A fitted model's guesses for possibly hypothetical materials

formula  space group  case  method  remark  result
Rb2AsBr5  I4mm  -  ML-r²SCAN+rVV10 shifted to the HSE06 gap  -  n$_o$(589 nm) 2.16
Ba3PbBr8  I4/mmm  -  ML-r²SCAN+rVV10 shifted to the HSE06 gap  -  direct absorption edge (α = 1 μm⁻¹) 4.86 eV
Mg4Sb2O9  P-3c1  interstitial Sb  ML-HSE06  further charges may be stable  (0/+1) defect level below the bottom of the conduction band 0.70 eV
HgZnSe2  Pna21  (110) surface, from the bulk band edges  ML-r2SCAN  -  conduction band minimum below the vacuum level 5.12 eV
YLiZnF$_6$  #163  -  ML-r2SCAN  -  universal anisotropy factor A$_U$ 0.67
TiNb$_2$  #11  -  ML-r²SCAN+rVV10  -  reflectivity at the dip wavelength 51.3 %
C$_{36}$Cl$_{26}$O$_8$  #2  -  ML-r²SCAN+rVV10 shifted to the HSE06 gap  -  predicted absorption onset relative to the band gap 0.100 eV
Sr-ended cubic perovskite-structured SrMoO$_3$(001) covered by Ir(001)  -  -  ML-r²SCAN+rVV10  this method failed a lab check  Young–Dupré contact angle 115 °